non-crystalline S-Sn-Te (29 at.% Sn and 25 at.% Te, balance S) by ML-r2SCAN with HSE06's shift (remark: a learned potential made the glass; this method failed a lab check) → predicted Tauc band gap 0.72 eV
non-crystalline Te-As-Se (33 at.% As and 14 at.% Se, balance Te) by ML-r2SCAN with HSE06's shift (remark: a learned potential made the glass; this method failed a lab check) → predicted Tauc band gap 0.76 eV
non-crystalline SiYON (24.8 at.% Si, 15.9 at.% Y, 30.8 at.% O and 28.5 at.% N) by ML-r2SCAN with HSE06's shift (remark: a learned potential made the glass; this method failed a lab check) → predicted Tauc band gap 4.45 eV
amorphous Te71W29 oxide by ML-r2SCAN with HSE06's shift (remark: a learned potential made the glass; this method failed a lab check) → predicted Tauc band gap 3.54 eV
non-crystalline Se-Ge-Sb (30 at.% Ge and 29 at.% Sb, balance Se) by ML-r2SCAN with HSE06's shift (remark: a learned potential made the glass; this method failed a lab check) → predicted Tauc band gap 0.60 eV
amorphous Hf47Y35Al18 oxide by ML-r2SCAN with HSE06's shift (remark: a learned potential made the glass; this method failed a lab check) → predicted Tauc band gap 5.58 eV
amorphous Zr97Sn3 oxynitride with 37% N by ML-r2SCAN with HSE06's shift (remark: a learned potential made the glass; this method failed a lab check) → predicted Tauc band gap 3.17 eV
amorphous Zr48Si36Nb16 oxide by ML-r2SCAN with HSE06's shift (remark: a learned potential made the glass; this method failed a lab check) → predicted Tauc band gap 4.67 eV
non-crystalline tin zinc boron oxide (Zn/(Sn+Zn+B) = 0.34, B/(Sn+Zn+B) = 0.09) by ML-r2SCAN with HSE06's shift (remark: a learned potential made the glass; this method failed a lab check) → predicted Tauc band gap 2.36 eV
non-crystalline SiTaON (37 at.% Si, 4.1 at.% Ta, 8.2 at.% O and 50.7 at.% N) by ML-r2SCAN with HSE06's shift (remark: a learned potential made the glass; this method failed a lab check) → predicted Tauc band gap 3.62 eV
non-crystalline Se-Si-As-Sb (26 at.% Si, 10 at.% As and 2 at.% Sb, balance Se) by ML-r2SCAN with HSE06's shift (remark: a learned potential made the glass; this method failed a lab check) → predicted Tauc band gap 2.18 eV
amorphous La36Y26Bi25Si13 oxide by ML-r2SCAN with HSE06's shift (remark: a learned potential made the glass; this method failed a lab check) → predicted Tauc band gap 3.70 eV
non-crystalline tantalum germanium aluminum oxide (Ge/(Ta+Ge+Al) = 0.38, Al/(Ta+Ge+Al) = 0.14) by ML-r2SCAN with HSE06's shift (remark: a learned potential made the glass; this method failed a lab check) → predicted Tauc band gap 4.98 eV
non-crystalline Ge-P-Se (34 at.% P and 29 at.% Se, balance Ge) by ML-r2SCAN with HSE06's shift (remark: a learned potential made the glass; this method failed a lab check) → predicted Tauc band gap 0.76 eV
non-crystalline niobium silicon yttrium hafnium oxide (Si/(Nb+Si+Y+Hf) = 0.23, Y/(Nb+Si+Y+Hf) = 0.17, Hf/(Nb+Si+Y+Hf) = 0.13) by ML-r2SCAN with HSE06's shift (remark: a learned potential made the glass; this method failed a lab check) → predicted Tauc band gap 4.46 eV
non-crystalline hafnium tantalum zirconium tellurium oxide (Ta/(Hf+Ta+Zr+Te) = 0.42, Zr/(Hf+Ta+Zr+Te) = 0.06, Te/(Hf+Ta+Zr+Te) = 0.04) by ML-r2SCAN with HSE06's shift (remark: a learned potential made the glass; this method failed a lab check) → predicted Tauc band gap 4.74 eV